crystalline CuC electrode on a-ZrO2
functional: ML-r2SCAN
remark: a learned potential made the glass; this method failed a lab check
EWF: 4.15 eV

GaAs0.25Sb0.75/Zn0.1875Cd0.8125Se on InP(001)
functional: ML-HSE06 + SOC
remark: this method failed a lab check
valence-band edge of GaAs0.25Sb0.75 above that of Zn0.1875Cd0.8125Se: 1.40 eV

CuBe2InSe4 (No. 8)
functional: ML-r2SCAN+rVV10
hole eff. mass: 0.66 m_e

Ba2CeCu2Se5 (No. 12)
functional: ML-r2SCAN+rVV10
conduction-band effective mass: 24.5 m_e

NiAlGe2 (Cmce), (001) surface
functional: ML-r2SCAN
surface formation energy: 1.00 J m-2

interface between YRh5 and c-BN(001)
functional: ML-r2SCAN
interfacial energy σ: 2.95 J m-2

Rb2Np2ZrS6 (No. 12)
functional: ML-r2SCAN+rVV10
conduction-band effective mass: 0.60 m_e

Ca3MgCuNi (010) (No. 42)
functional: ML-r2SCAN
energy of hydrogen adsorption with the regularized-restored SCAN (r²SCAN) functional: -0.71 eV

KAsClF3 (P-1)
functional: ML-r2SCAN
static dielectric constant κ: 6.16

Sr3SiAt2 (No. 173), neutral V_Si, Si-rich
functional: ML-r2SCAN+rVV10
E_f: 1.90 eV

a-SiTaAlON (18.6 at.% Si, 11.5 at.% Ta, 5.7 at.% Al, 43.7 at.% O and 20.5 at.% N)
functional: ML-r2SCAN
remark: a learned potential made the glass
predicted Eg (with band tails): 2.56 eV

GeSe3 (P21/m)
functional: ML-HSE06
predicted bandgap: 0.00 eV

CaPdO3 (No. 186)
functional: ML-r2SCAN
conduction-band effective mass: 2.43 m_e

bilayer Pt2HfSe2
functional: ML-r2SCAN+rVV10
remark: this method failed a lab check
W_sep: 0.411 J m-2

C20H16V6O8S2 (No. 2)
functional: ML-r2SCAN+rVV10
hole eff. mass: 15.5 m_e

La13Gd3O24 (P-3c1)
functional: ML-r2SCAN
electronic contribution to the dielectric constant: 4.08

La3IrRh (201) (No. 12)
functional: ML-r2SCAN
work function Φ: 2.59 eV

a-Ga–Ge–Se (10 at.% Ga, 9 at.% Ge and 81 at.% Se)
functional: ML-r2SCAN+D3
remark: a learned potential made the glass
predicted band gap Eg excluding band-tail states: 1.48 eV

scheelite-type lutetium phosphate
functional: ML-r2SCAN
mean linear CTE at 300 K: 6.3 10⁻⁶/K

YCo2Fe2 (No. 129)
functional: ML-r2SCAN
unscreened plasma frequency: 3.83 eV

film of Li(110) on Nb2O5(100)
functional: ML-r2SCAN+rVV10 with HSE06 band edges
electron Schottky barrier: 0.26 eV

Im-3m Li(100) on P2/c ScNbO4(010)
functional: ML-r2SCAN+rVV10
remark: this method failed a lab check
ideal work of separation: 1.31 J m-2

Y2CS (No. 166)
functional: ML-r2SCAN
predicted bandgap: 0.05 eV

V2O3(OH)2 (C2/m)
functional: ML-r2SCAN+U
hole eff. mass: 3.8 m_e